BaB2O4 (Pccn), (010) surface, from the bulk band edges / ML-r2SCAN meta-GGA / E_vac − E_VBM 6.3 eV
NaBaZnAlSe4(111) slab (P4/nbm), from the bulk band edges / ML-HSE06 hybrid DFT / E_vac − E_VBM 5.6 eV
DyAsO4 (P21/c), (011) surface, from the bulk band edges / ML-r2SCAN meta-GGA (remark: 4f levels left out) / E_vac − E_VBM 8.1 eV
ScW2N5(0001) slab (R32), from the bulk band edges / ML-HSE06 hybrid DFT / E_vac − E_VBM 7.3 eV
Ca2SnBi6As2S16 (P-1), (001) surface, from the bulk band edges / ML-HSE06 hybrid DFT / E_vac − E_VBM 6.2 eV
manganese(II) orthogermanate(001) slab (I4_1/amd), from the bulk band edges / ML-HSE06 hybrid DFT / E_vac − E_VBM 6.2 eV
Pr4Hf4SbAs3O24(051) slab (C222_1), from the bulk band edges / ML-HSE06 hybrid DFT (remark: 4f levels left out) / E_vac − E_VBM 7.6 eV
Tm3Cu3Bi4 (I-43d), (100) surface, from the bulk band edges / ML-r2SCAN meta-GGA (remark: 4f levels left out) / E_vac − E_VBM 4.1 eV